Machine-learning estimates, not calculations

R-3m RbYS2(0001) on Immm K2PtS2(011) was studied in ML-predicted r2SCAN+rVV10, where its W_sep equals 0.42 J/m2.
V(110) grown on ZrSi2(021) was studied in ML-predicted r2SCAN+rVV10, where its W_sep equals 4.23 J/m2.
Within ML-predicted r2SCAN+rVV10, TiN(100) grown on Y2C3(100) is found to have a W_sep of 1.59 J/m2.
Within ML-predicted r2SCAN+rVV10, NbIr3(111) grown on LaMg2(111) is found to have a W_sep of 3.35 J/m2.
Within ML-predicted r2SCAN+rVV10, VTc(110) grown on TiB2(10-12) is found to have a W_sep of 5.05 J/m2.
Ti6O(10-10) grown on rhombohedral Al2O3(01-12) was studied in ML-predicted r2SCAN+rVV10 (remark: this method failed a lab check: work of separation), where its W_sep equals 3.06 J/m2.
Within ML-predicted r2SCAN+rVV10, Rb2SnCl6(110) grown on Sr3GeO(100) is found to have a W_sep of 1.4 J/m2.
LaMg3(111) grown on Al(100) was studied in ML-predicted r2SCAN+rVV10, where its W_sep equals 2.03 J/m2.
Within ML-predicted r2SCAN+rVV10, Al(111) grown on ZnAs(010) (remark: this method failed a lab check: work of separation) is found to have a W_sep of 1.21 J/m2.
Within ML-predicted r2SCAN+rVV10, Pm-3m LaPd3(111) on Fddd Ag2SO4(001) (remark: this method failed a lab check: work of separation) is found to have a W_sep of 2.08 J/m2.
Within ML-predicted r2SCAN+rVV10, Fm-3m InTe(100) on Pm-3m ZrIr3(100) is found to have a W_sep of 2.59 J/m2.
Within ML-predicted r2SCAN+rVV10, BeO(11−20) (wurtzite structure) covered by CuPd(110) (remark: this method failed a lab check: a work of adhesion's change between two substrates) is found to have a W_sep of 0.88 J/m2.
Pt6Si5(001) grown on Nb3Au(111) was studied in ML-predicted r2SCAN+rVV10, where its W_sep equals 4.76 J/m2.
Co2MnSn(100) grown on CdSnAs2(100) was studied in ML-predicted r2SCAN+rVV10 (remark: this method failed a lab check: work of separation), where its W_sep equals 2.65 J/m2.
I-42d CuGaSe2(110) on R-3m KErS2(0001) was studied in ML-predicted r2SCAN+rVV10, where its W_sep equals 0.25 J/m2.
Within ML-predicted r2SCAN+rVV10, Fm-3m YSb(100) on Fd-3m LaRu2(100) is found to have a W_sep of 1.89 J/m2.
Within ML-predicted r2SCAN+rVV10, Pt(100) grown on Li2Se(111) (remark: this method failed a lab check: work of separation) is found to have a W_sep of 1.23 J/m2.
ZrC(100) grown on MgCu2(100) was studied in ML-predicted r2SCAN+rVV10, where its W_sep equals 2.36 J/m2.
R-3m CdCN2(01-12) on P21/m Zn3Mo2O9(001) was studied in ML-predicted r2SCAN+rVV10, where its W_sep equals 0.76 J/m2.
NbPd3(112) grown on IrF3(01-12) was studied in ML-predicted r2SCAN+rVV10 (remark: this method failed a lab check: work of separation), where its W_sep equals 2.28 J/m2.
P6/mmm NbAu2(11-20) on I-43d Cu15Si4(110) was studied in ML-predicted r2SCAN+rVV10, where its W_sep equals 3.33 J/m2.
Ba2ZrS4(001) grown on KCl(100) was studied in ML-predicted r2SCAN+rVV10, where its W_sep equals 0.29 J/m2.
Pnma CoB(001) on P-6m2 WC(10-11) was studied in ML-predicted r2SCAN+rVV10, where its W_sep equals 4.65 J/m2.
Within ML-predicted r2SCAN+rVV10, CuS(0001) grown on CeO2(111) (remark: this method failed a lab check: work of separation) is found to have a W_sep of 1.26 J/m2.
InN(11-20) grown on YCuO2(11-22) was studied in ML-predicted r2SCAN+rVV10, where its W_sep equals 1.88 J/m2.
ScS(100) grown on Y2C(0001) was studied in ML-predicted r2SCAN+rVV10, where its W_sep equals 1.37 J/m2.
LaSb(100) grown on Nb2B3(010) was studied in ML-predicted r2SCAN+rVV10, where its W_sep equals 2.74 J/m2.
Within ML-predicted r2SCAN+rVV10, Ta(110) grown on LaRu2(110) is found to have a W_sep of 4.5 J/m2.
Pm-3m NbRh3(110) on Fm-3m Pt(100) was studied in ML-predicted r2SCAN+rVV10, where its W_sep equals 5.49 J/m2.
Ag2MoO4(111) grown on BAs(111)B was studied in ML-predicted r2SCAN+rVV10, where its W_sep equals 1.57 J/m2.
Within ML-predicted r2SCAN+rVV10, P21/c Ba2Bi2O5(10-1) on P-421m BaSe3(101) is found to have a W_sep of 0.57 J/m2.
Sc2Te3(001) grown on KYS2(10-14) was studied in ML-predicted r2SCAN+rVV10, where its W_sep equals 0.46 J/m2.